Estimates for ideal, clean interfaces

trigonal SrMg₂N₂(0001) covered by cubic CoSi₂(111) / estimated r2SCAN+rVV10 (remark: this method failed a lab check: work of separation) / work of separation 2.25 J/m²
tetragonal MoO₂(100) covered by tetragonal Y₂BiO₂(001) / estimated r2SCAN+rVV10 / work of separation 2.8 J/m²
P63/mmc Hf2S(0001) on Pm-3m BaZrO3(100) / estimated r2SCAN+rVV10 (remark: this method failed a lab check: work of separation) / work of separation 2.15 J/m²
Fm-3m Co2MnGe(111) on Pm-3m LaPb3(100) / estimated r2SCAN+rVV10 / work of separation 2.66 J/m²
hexagonal Hf(0001) covered by L12 NbRh₃(100) / estimated r2SCAN+rVV10 / work of separation 5.93 J/m²
Cd(0001)–Ta-terminated tungsten carbide-structured TaN(101̄2) interface / estimated r2SCAN+rVV10 (remark: this method has passed no lab check, and failed one on pairs that react) / work of separation 2.72 J/m²
NaCl-type NaI(110) covered by cubic Cu₃NbS₄(110) / estimated r2SCAN+rVV10 / work of separation 0.51 J/m²
trigonal Sc₂C(0001) covered by orthorhombic LaRh(010) / estimated r2SCAN+rVV10 / work of separation 1.96 J/m²
rutile-type RuO₂(101) covered by cubic ZrMo₂(100) / estimated r2SCAN+rVV10 / work of separation 5.19 J/m²
face-centered cubic Pt(100) covered by bcc Cs(100) / estimated r2SCAN+rVV10 / work of separation 1.93 J/m²
TiO₂(100) [P4₂/mnm] covered by monoclinic NbSb₂(201̄) / estimated r2SCAN+rVV10 (remark: this method failed a lab check: work of separation) / work of separation 0.49 J/m²
cubic LaAlO₃(100) covered by orthorhombic perovskite NaMgF₃(010) / estimated r2SCAN+rVV10 / work of separation 1.86 J/m²
ferroelectric orthorhombic HfO₂(100) covered by body-centered cubic Na(110) / estimated r2SCAN+rVV10 (remark: this method failed a lab check: work of separation) / work of separation 0.86 J/m²
I4/mmm ZrAl3(101) on P4mm BaTiO3(110) / estimated r2SCAN+rVV10 (remark: this method failed a lab check: work of separation) / work of separation 1.77 J/m²
P-62m SrAs(10-10) on Fd-3m MgRh2O4(110) / estimated r2SCAN+rVV10 / work of separation 3.47 J/m²
trigonal HfTe₂(0001) covered by FeB-type ZrGe(010) / estimated r2SCAN+rVV10 / work of separation 0.95 J/m²
tetragonal TiAl₃(001) covered by cubic SrMg(100) / estimated r2SCAN+rVV10 / work of separation 2.03 J/m²
cubic Laves phase MgCu₂(100) covered by hexagonal Ta₄AlC₃(0001) / estimated r2SCAN+rVV10 / work of separation 3.53 J/m²
tetragonal CdZnTe₂(100) [zincblende (110)] covered by cubic HfN(100) / estimated r2SCAN+rVV10 (remark: this method failed a lab check: work of separation) / work of separation 0.94 J/m²
P-AuBr(001) covered by cubic CoSi(100) / estimated r2SCAN+rVV10 (remark: this method failed a lab check: work of separation) / work of separation 0.68 J/m²
Fm-3m Co2MnSi(111) on Pm-3m HoRh(100) / estimated r2SCAN+rVV10 / work of separation 4.57 J/m²
α-CaF₂(111) covered by monoclinic LaNbO₄(110) / estimated r2SCAN+rVV10 / work of separation 0.68 J/m²
trigonal CdAs₂O₆(101̄2) covered by B1 NdTe(100) / estimated r2SCAN+rVV10 (remark: this method failed a lab check: work of separation) / work of separation 2.12 J/m²
tetragonal CaHCl(001) covered by rock-salt NbN(100) / estimated r2SCAN+rVV10 (remark: this method failed a lab check: work of separation) / work of separation 0.46 J/m²